Estimates, from a fitted model

# ML-estimated band gap [electron volts]; ML-estimated high-frequency permittivity
K2PAgSe4, 2.16 4.91
GaSbS4, 2.53 5.9
BaAsNiHO5 (P212121), 3.54 3.25
As0.4Sb1.6O3, 3.37 4.49
Ta2Ba2O7 (Cmc21), 4.09 4.09
Mg2GaSrN3, 2.66 5.0
Hf4Ca2O9F2, 5.55 3.75
GaSiSe, 1.82 8.5
O0.92S0.08, 3.75 2.49
Lu0.48Tb0.52VO4, 3.56 4.00
KNb3S2O12, 3.43 3.87
Br3Cl5CrSb, 1.68 4.04
CaNa2F4, 10.79 1.85
Zn0.99Ga0.01P0.04Se0.96, 2.55 6.1
AgInCe3Te8, 0.63 10.3
Cl6SeTl2, 2.52 4.63
Fe0.3Zn0.7Sb2 (Pnnm), 0.31 23.5
CdMgEuSb2, 0.56 13.9
Al0.4Ga0.6As (F-43m), 1.94 9.7
Eu2CN2F0.2Cl1.8, 2.75 3.49
ZnO0.8S0.2, 2.90 4.10
Zn2BHO3Cl2 (R32), 6.37 2.52
EuIn1.7La0.3As2, 0.17 13.8
EuCu2SnTe4, 0.92 11.9